Surrogate-model predictions for possibly hypothetical materials (not calculations)

| Compound | Symmetry | Case | Theory | Remark | Result |
|---|---|---|---|---|---|
| InBeCuTe₃ | Cc | missing Cu atom | an ML model of the study of a defect (r2SCAN+rVV10, against HSE06's band edges) | further charges may be stable | mid-gap defect formation energy in the most favourable chemical-potential limit -0.3 eV |
| Ge₂As₂Se₅ | P-3m1 | N interstitial | an ML model of the study of a defect (r2SCAN+rVV10, against HSE06's band edges) | further charges may be stable | mid-gap defect formation energy in the most favourable chemical-potential limit 1.7 eV |
| VCu₂AgO₄ | C2/c | missing O atom | an ML model of the study of a defect (r2SCAN+rVV10, against HSE06's band edges) | further charges may be stable | mid-gap defect formation energy in the most favourable chemical-potential limit 2.5 eV |
| FeSbSe | P21/c | N on Se's site, in the growth that favours it most | ML-r2SCAN with HSE06 band edges | further charges may be stable | ΔHf (EF = E_VBM + Eg/2) 2.9 eV |